melt-quenched amorphous Ga–Ge–Te (20 at.% Ga, 37 at.% Ge and 43 at.% Te); ML-r2SCAN with HSE06's shift (remark: a learned potential made the glass; this method failed a lab check); estimated Tauc optical gap 0.57 eV
melt-quenched amorphous SiMgON (33.3 at.% Si, 6.3 at.% Mg, 35 at.% O and 25.3 at.% N); ML-r2SCAN with HSE06's shift (remark: a learned potential made the glass; this method failed a lab check); estimated Tauc optical gap 5.28 eV
melt-quenched amorphous silicon tin scandium boron oxide (Sn/(Si+Sn+Sc+B) = 0.24, Sc/(Si+Sn+Sc+B) = 0.24, B/(Si+Sn+Sc+B) = 0.14); ML-r2SCAN with HSE06's shift (remark: a learned potential made the glass; this method failed a lab check); estimated Tauc optical gap 4.68 eV
amorphous Zr65La20Hf15 oxide; ML-r2SCAN with HSE06's shift (remark: a learned potential made the glass; this method failed a lab check); estimated Tauc optical gap 5.20 eV
melt-quenched amorphous Ge–P–Se–S (25 at.% Ge, 21 at.% P, 35 at.% Se and 19 at.% S); ML-r2SCAN with HSE06's shift (remark: a learned potential made the glass; this method failed a lab check); estimated Tauc optical gap 1.59 eV
melt-quenched amorphous Ge–Te–Se (9 at.% Ge, 51 at.% Te and 40 at.% Se); ML-r2SCAN with HSE06's shift (remark: a learned potential made the glass; this method failed a lab check); estimated Tauc optical gap 0.78 eV
melt-quenched amorphous Ge–As–S (15 at.% Ge, 25 at.% As and 60 at.% S); ML-r2SCAN with HSE06's shift (remark: a learned potential made the glass; this method failed a lab check); estimated Tauc optical gap 2.23 eV
melt-quenched amorphous boron silicon yttrium oxide (Si/(B+Si+Y) = 0.25, Y/(B+Si+Y) = 0.06); ML-r2SCAN with HSE06's shift (remark: a learned potential made the glass; this method failed a lab check); estimated Tauc optical gap 7.25 eV
amorphous Fe58Nb42 oxide; ML-r2SCAN with HSE06's shift (remark: a learned potential made the glass; this method failed a lab check); estimated Tauc optical gap 3.98 eV
melt-quenched amorphous SiBON (28.4 at.% Si, 8 at.% B, 52.7 at.% O and 10.8 at.% N); ML-r2SCAN with HSE06's shift (remark: a learned potential made the glass; this method failed a lab check); estimated Tauc optical gap 5.94 eV
melt-quenched amorphous niobium silicon oxide (Si/(Nb+Si) = 0.24); ML-r2SCAN with HSE06's shift (remark: a learned potential made the glass; this method failed a lab check); estimated Tauc optical gap 4.30 eV
melt-quenched amorphous zinc aluminum strontium oxide (Al/(Zn+Al+Sr) = 0.1, Sr/(Zn+Al+Sr) = 0.07); ML-r2SCAN with HSE06's shift (remark: a learned potential made the glass; this method failed a lab check); estimated Tauc optical gap 2.50 eV